compound	space group	functional	remark	result
F6Fr2InNa	Fm-3m	ML-r²SCAN	-	static permittivity 6.9
AlSe3Si	P-31m	ML-r²SCAN	-	electronic permittivity 6.81
Cu2Pt5Sn	Pbam	ML-r²SCAN	-	plasma frequency 3.67 eV
B2Cr13Pr3	P6/mmm	ML-r²SCAN	-	bulk modulus 77 GPa
I4/mmm WSi2(001) on P42/nmc ZrO2(100), fit 2	-	ML-r2SCAN+rVV10	this method failed a lab check	work of separation 1.81 J/m²
La3Nb2Ni9	Immm	ML-r²SCAN	-	estimated band gap 0.00 eV
GaP1−xSbx (x = 0.75)/Al0.125Ga0.875As0.625Sb0.375 heterojunction, coherently strained to (001)-oriented InP	-	ML-HSE06 + SOC	this method failed a lab check	hole barrier from the first layer into the second 0.25 eV
melt-quenched amorphous Zr0.5Si0.28Ge0.12Sb0.1	-	ML-r2SCAN+rVV10	a learned potential made the glass	Young's modulus 117 GPa